Machine-learning estimates, not calculations

* wurtzite ZnO, Si_Zn-Y_Zn complex: ML-estimated HSE06 neutral complex dissociation energy -0.87 eV
* 3C-SiC, single Al atom replacing Si and a single Ge atom replacing C on neighbouring sites: ML-HSE06 binding energy (positive if they attract) (Al_Si(0) + Ge_C(+1) → Al_Si–Ge_C(+1)) 0.92 eV